Cs₈Sc₂O₇ [No. 14] by ML-r²SCAN+U => electron effective mass 0.49 m_0
amorphous SiO₂–HfO₂ dielectric stack incorporating a layer of Dy–Y–O with cation fractions of 50% Dy and 50% Y by ML-r2SCAN (remark: a learned potential made the glass; this method failed a lab check; the HfO2 is largely crystalline) => threshold-voltage change (ΔV_TH) -0.390 V